{"compound": "junction between In₀.₁₈₇₅Ga₀.₈₁₂₅As₀.₆₈₇₅Sb₀.₃₁₂₅ and Hg₀.₁₈₇₅Cd₀.₈₁₂₅S₀.₈₇₅Se₀.₁₂₅, pseudomorphic on GaAs(110)", "method": "ML-HSE06 + spin-orbit coupling", "remark": "this method failed a lab check", "VBO (In₀.₁₈₇₅Ga₀.₈₁₂₅As₀.₆₈₇₅Sb₀.₃₁₂₅ − Hg₀.₁₈₇₅Cd₀.₈₁₂₅S₀.₈₇₅Se₀.₁₂₅) [eV]": 1.51}
{"compound": "junction between GaAs₀.₅Sb₀.₅ and GaAs₀.₄₃₇₅Sb₀.₅₆₂₅, pseudomorphic on InP(001)", "method": "ML-HSE06 + spin-orbit coupling", "remark": "this method failed a lab check", "VBO (GaAs₀.₅Sb₀.₅ − GaAs₀.₄₃₇₅Sb₀.₅₆₂₅) [eV]": -0.06}